According to ML-r²SCAN, the interface between BeHf and SiO2 (remark: a learned potential made the glass; this method failed a lab check) has an effective work function of 3.7 eV. At the ML-r²SCAN level, the interface between AgCd and Al2O3 (remark: a learned potential made the glass; this method failed a lab check) shows an effective work function of 3.9 eV. According to ML-r²SCAN, Al3Zr on amorphous HfO2 with 4.5 O/nm² between them (remark: a learned potential made the glass; this method failed a lab check) has an effective work function of 3.6 eV. At the ML-r²SCAN level, Ti3Al on amorphous SiO2 (remark: a learned potential made the glass; this method failed a lab check) shows an effective work function of 3.9 eV. At the ML-r²SCAN level, largely disordered CuHf on amorphous ZrO2 with 7 O/nm² between them (remark: a learned potential made the glass; this method failed a lab check) shows an effective work function of 3.6 eV. According to ML-r²SCAN, the interface between ReSc and SiO2 (remark: a learned potential made the glass; this method failed a lab check) has an effective work function of 3.3 eV. According to ML-r²SCAN, the interface between crystalline IrMo and SiO2 (remark: a learned potential made the glass; this method failed a lab check) has an effective work function of 4.6 eV. According to ML-r²SCAN, the interface between RhTi and HfO2 (remark: a learned potential made the glass; this method failed a lab check) has an effective work function of 3.8 eV. At the ML-r²SCAN level, the interface between CoCu and ZrO2 (remark: a learned potential made the glass; this method failed a lab check) shows an effective work function of 4.2 eV. At the ML-r²SCAN level, the interface between crystalline Ni3Al and HfO2, with 2 O/nm² at the interface (remark: a learned potential made the glass; this method failed a lab check) shows an effective work function of 4.6 eV. According to ML-r²SCAN, the interface between Pt3Au and HfO2 (remark: a learned potential made the glass; this method failed a lab check) has an effective work function of 5.1 eV. At the ML-r²SCAN level, the interface between FeAl and Al2O3 (remark: a learned potential made the glass; this method failed a lab check) shows an effective work function of 3.7 eV. At the ML-r²SCAN level, the interface between crystalline ZrAlC2 and SiO2 (remark: a learned potential made the glass; this method failed a lab check) shows an effective work function of 3.6 eV. According to ML-r²SCAN, the interface between V3Rh and ZrO2 (remark: a learned potential made the glass; this method failed a lab check) has an effective work function of 4.1 eV. According to ML-r²SCAN, crystalline Pd3Ir on amorphous HfSiO4 with 4.5 O/nm² between them (remark: a learned potential made the glass; this method failed a lab check) has an effective work function of 6.1 eV. At the ML-r²SCAN level, crystalline TlYN2 on amorphous HfO2 with 4.5 O/nm² between them (remark: a learned potential made the glass; this method failed a lab check) shows an effective work function of 4.4 eV.